Output of a DFT surrogate for materials that may not exist (not first-principles results)

an ML model of a dielectric-dependent hybrid with spin–orbit coupling run on junction between β-AlIn0.5Ga0.5O3 and β-Al1.5In0.25Ga0.25O3, coherently strained to (010)-oriented β-Al0.25Ga1.75O3 (remark: this method failed a lab check) finished: band offset VBM(β-AlIn0.5Ga0.5O3) − VBM(β-Al1.5In0.25Ga0.25O3) = 0.16 eV
an ML model of a dielectric-dependent hybrid with spin–orbit coupling run on β-Al1.5In0.25Ga0.25O3/β-Al1.25Ga0.75O3 on β-Ga2O3(001) (remark: this method failed a lab check) finished: band offset VBM(β-Al1.5In0.25Ga0.25O3) − VBM(β-Al1.25Ga0.75O3) = -0.09 eV
an ML model of a dielectric-dependent hybrid with spin–orbit coupling run on junction between β-Al0.25In0.25Ga1.5O3 and β-Al0.5Ga1.5O3, coherently strained to (001)-oriented β-Al0.75Ga1.25O3 (remark: this method failed a lab check) finished: band offset VBM(β-Al0.25In0.25Ga1.5O3) − VBM(β-Al0.5Ga1.5O3) = 0.04 eV
an ML model of a dielectric-dependent hybrid with spin–orbit coupling run on junction between La0.5Bi0.5ScO3 and YScO3, coherently strained to (001)-oriented AgNbO3 (remark: this method failed a lab check) finished: band offset VBM(La0.5Bi0.5ScO3) − VBM(YScO3) = 0.81 eV
an ML model of a dielectric-dependent hybrid with spin–orbit coupling run on β-Al0.5In0.25Ga1.25O3/β-AlIn0.25Ga0.75O3 on β-AlGaO3(−201) (remark: this method failed a lab check) finished: band offset VBM(β-Al0.5In0.25Ga1.25O3) − VBM(β-AlIn0.25Ga0.75O3) = 0.21 eV
an ML model of a dielectric-dependent hybrid with spin–orbit coupling run on junction between β-In0.25Ga1.75O3 and β-Al0.75Ga1.25O3, coherently strained to (001)-oriented β-Al0.25Ga1.75O3 (remark: this method failed a lab check) finished: band offset VBM(β-In0.25Ga1.75O3) − VBM(β-Al0.75Ga1.25O3) = 0.06 eV
an ML model of a dielectric-dependent hybrid with spin–orbit coupling run on junction between SrZrO3 and LaGa0.5In0.5O3, coherently strained to (001)-oriented CaZr0.25Hf0.75O3 (remark: this method failed a lab check) finished: band offset VBM(SrZrO3) − VBM(LaGa0.5In0.5O3) = -0.49 eV
an ML model of a dielectric-dependent hybrid with spin–orbit coupling run on junction between Ca0.5Pb0.5SnO3 and SrHfO3, coherently strained to (001)-oriented NaTa0.25Nb0.75O3 (remark: this method failed a lab check) finished: band offset VBM(Ca0.5Pb0.5SnO3) − VBM(SrHfO3) = 1.26 eV
an ML model of a dielectric-dependent hybrid with spin–orbit coupling run on junction between LaGa0.25Sc0.75O3 and SrSnO3, coherently strained to (001)-oriented Ba0.5Pb0.5TiO3 (remark: this method failed a lab check) finished: band offset VBM(LaGa0.25Sc0.75O3) − VBM(SrSnO3) = 0.76 eV
an ML model of a dielectric-dependent hybrid with spin–orbit coupling run on junction between K0.5Na0.5TaO3 and AgTaO3, coherently strained to (001)-oriented NdGaO3 (remark: this method failed a lab check) finished: band offset VBM(K0.5Na0.5TaO3) − VBM(AgTaO3) = -0.94 eV
an ML model of a dielectric-dependent hybrid with spin–orbit coupling run on junction between β-Ga2O3 and β-AlIn0.25Ga0.75O3, coherently strained to (010)-oriented β-In0.25Ga1.75O3 (remark: this method failed a lab check) finished: band offset VBM(β-Ga2O3) − VBM(β-AlIn0.25Ga0.75O3) = 0.10 eV
an ML model of a dielectric-dependent hybrid with spin–orbit coupling run on junction between SrZrO3 and NaSbO3, coherently strained to (001)-oriented LaInO3 (remark: this method failed a lab check) finished: band offset VBM(SrZrO3) − VBM(NaSbO3) = -0.13 eV
an ML model of a dielectric-dependent hybrid with spin–orbit coupling run on β-Al0.75In0.25GaO3/β-Al0.5In0.25Ga1.25O3 on β-Al0.25Ga1.75O3(010) (remark: this method failed a lab check) finished: band offset VBM(β-Al0.75In0.25GaO3) − VBM(β-Al0.5In0.25Ga1.25O3) = -0.08 eV
an ML model of a dielectric-dependent hybrid with spin–orbit coupling run on junction between β-In0.5Ga1.5O3 and β-AlIn0.25Ga0.75O3, coherently strained to (010)-oriented β-Ga2O3 (remark: this method failed a lab check) finished: band offset VBM(β-In0.5Ga1.5O3) − VBM(β-AlIn0.25Ga0.75O3) = 0.11 eV
an ML model of a dielectric-dependent hybrid with spin–orbit coupling run on KTa0.25Sb0.75O3/Ba0.5Sr0.5Sn0.25Ti0.75O3 on NaNbO3(001) (remark: this method failed a lab check) finished: band offset VBM(KTa0.25Sb0.75O3) − VBM(Ba0.5Sr0.5Sn0.25Ti0.75O3) = -0.85 eV
an ML model of a dielectric-dependent hybrid with spin–orbit coupling run on junction between SrZr0.5Ti0.5O3 and KNbO3, coherently strained to (001)-oriented SrTiO3 (remark: this method failed a lab check) finished: band offset VBM(SrZr0.5Ti0.5O3) − VBM(KNbO3) = -0.16 eV
an ML model of a dielectric-dependent hybrid with spin–orbit coupling run on junction between PbSnO3 and SrZr0.75Ti0.25O3, coherently strained to (001)-oriented Ba0.5Sr0.5HfO3 (remark: this method failed a lab check) finished: band offset VBM(PbSnO3) − VBM(SrZr0.75Ti0.25O3) = 0.71 eV
an ML model of a dielectric-dependent hybrid with spin–orbit coupling run on β-Ga2O3/β-Al1.5Ga0.5O3 on β-Al0.25In0.25Ga1.5O3(010) (remark: this method failed a lab check) finished: band offset VBM(β-Ga2O3) − VBM(β-Al1.5Ga0.5O3) = 0.15 eV
an ML model of a dielectric-dependent hybrid with spin–orbit coupling run on SrGeO3/Sr0.5Pb0.5Hf0.5Ti0.5O3 on KTaO3(001) (remark: this method failed a lab check) finished: band offset VBM(SrGeO3) − VBM(Sr0.5Pb0.5Hf0.5Ti0.5O3) = -0.84 eV
an ML model of a dielectric-dependent hybrid with spin–orbit coupling run on junction between AgTaO3 and SrHfO3, coherently strained to (001)-oriented LaInO3 (remark: this method failed a lab check) finished: band offset VBM(AgTaO3) − VBM(SrHfO3) = 0.99 eV
an ML model of a dielectric-dependent hybrid with spin–orbit coupling run on junction between LaInO3 and Sr0.5Ca0.5ZrO3, coherently strained to (001)-oriented NdScO3 (remark: this method failed a lab check) finished: band offset VBM(LaInO3) − VBM(Sr0.5Ca0.5ZrO3) = 0.78 eV
an ML model of a dielectric-dependent hybrid with spin–orbit coupling run on junction between Sr0.5Pb0.5ZrO3 and Sr0.5Pb0.5HfO3, coherently strained to (001)-oriented SrZr0.75Ti0.25O3 (remark: this method failed a lab check) finished: band offset VBM(Sr0.5Pb0.5ZrO3) − VBM(Sr0.5Pb0.5HfO3) = 0.12 eV
an ML model of a dielectric-dependent hybrid with spin–orbit coupling run on junction between BaZr0.5Sn0.5O3 and Sr0.5Ca0.5TiO3, coherently strained to (001)-oriented Ba0.5Pb0.5TiO3 (remark: this method failed a lab check) finished: band offset VBM(BaZr0.5Sn0.5O3) − VBM(Sr0.5Ca0.5TiO3) = -0.73 eV
an ML model of a dielectric-dependent hybrid with spin–orbit coupling run on junction between K0.5Ag0.5Nb0.75Sb0.25O3 and Y0.5Bi0.5Al0.25Sc0.75O3, coherently strained to (001)-oriented KTaO3 (remark: this method failed a lab check) finished: band offset VBM(K0.5Ag0.5Nb0.75Sb0.25O3) − VBM(Y0.5Bi0.5Al0.25Sc0.75O3) = -0.84 eV